Estimates for ideal, clean interfaces

1. Immm LiC(011) on F-43m GaN(110): ML-predicted r²SCAN+rVV10 work of separation 1.51 J/m²
2. interface between Cd(0001) and MoSi2(001): ML-predicted r²SCAN+rVV10 (remark: this method has passed no lab check, and failed one on pairs that react) work of separation 1.46 J/m²
3. I-42m Ag2BaGeS4(100) on a P63mc PbI2(0001) [4H polytype] substrate: ML-predicted r²SCAN+rVV10 work of separation 0.2 J/m²
4. Pm-3m CsAu(110) on a R-3m TlBiS2(10-14) substrate: ML-predicted r²SCAN+rVV10 work of separation 0.51 J/m²
5. Fm-3m Co2MnAl(111) on a P63/mmc Hf2S(0001) substrate: ML-predicted r²SCAN+rVV10 work of separation 4.69 J/m²
6. Pb(111) on CaWO4(112) (scheelite structure): ML-predicted r²SCAN+rVV10 (remark: this method failed a lab check: a work of adhesion's change between two substrates) work of separation 0.4 J/m²
7. Cmcm ZrSi2(001) on a P63/mmc MnAs(10-10) substrate: ML-predicted r²SCAN+rVV10 work of separation 1.55 J/m²
8. Pnma Na2S5(110) on a F-43m ZnSe(110) substrate: ML-predicted r²SCAN+rVV10 work of separation 0.35 J/m²